Machine-learning estimates for possibly hypothetical materials

Cs2AgVSe4 (No. 70)
functional: ML-DD-r²SCANH with spin-orbit coupling
predicted band gap: 2.59 eV

In3AsTe3 (No. 20)
functional: ML-evGW0
predicted band gap: 1.03 eV